* Os2Sn2MgSr3O13 [I4/m]: ML-DFT-r2SCAN predicted band gap 0.99 eV
* In3Ni4Ca2P [P4mm]: ML-DFT-r2SCAN predicted band gap 0.00 eV
* Ni2V4HfF [C2/m]: ML-DFT-r2SCAN predicted band gap 0.00 eV
* Ga3ReBi20S56 [P1]: ML-r²SCAN+rVV10 predicted band gap 0.46 eV